A machine-learned model estimated all of the following values to approximate the stated functional; they are not calculations or measurements. Some random noise has been added.

[ML-predicted r2SCAN] The interfacial segregation energy for a substitutional Al atom at the buried interface of gold-covered germanium(001) (remark: an idealized interface) is about -0.5 eV.
Property: segregation energy; system: an extra Sc atom between lattice sites at the junction of amorphous Hf0.7Ga0.3O1.85 and SiGe3(001) (remark: an idealized interface; a learned potential made the glass); ML-predicted r2SCAN value: -3.95 eV.
In the case of interstitial Zn at the boundary between silicon(111) and a film of HfGe (FeB type) (remark: an idealized interface), the segregation energy (dopant energy at the best interface site minus that inside the semiconductor) from ML-predicted r2SCAN is -1.5 eV.
The table lists the ML-predicted r2SCAN minimum segregation energy (interface minus semiconductor interior, at the most favourable site) for a single C interstitial at an interface site in the rhodium/SiGe(001) stack (remark: an idealized interface) as -1.3 eV.
ML-predicted r2SCAN segregation energy (energy change on moving the dopant from inside the semiconductor to its most stable interface site) for S at a site normally held by Si at the tungsten/SiGe(110) interface (remark: an idealized interface): -2.59 eV.
For the bulk-to-interface transfer energy (dopant energy at the best interface site minus that in the semiconductor) of interstitial F where lanthanum monogermanide meets germanium(110) (remark: an idealized interface), ML-predicted r2SCAN yields -2.77 eV.
In the case of the niobium-tin/silicon(110) interface with Se on the Si sublattice (remark: an idealized interface), the interface segregation energy (lowest-energy interface site minus semiconductor bulk site) from ML-predicted r2SCAN is about -2.0 eV.
For substitutional B on the Si site in the interfacial region of TaRh3/SiGe(001) (remark: an idealized interface), the segregation energy (energy change on moving the dopant from inside the semiconductor to its most stable interface site) at the ML-predicted r2SCAN level of theory is 0.0 eV.
